Q: What does ML-r2SCAN meta-GGA give for the (001) surface of PuCu2P (Pm)?
A: The γ_surf is 1.2 J m-2.

Task: estimate the ML-r2SCAN+rVV10 result for the (10-11) surface of K2AgEuCl6 (R-3m).
Answer: γ_surf 0.3 J m-2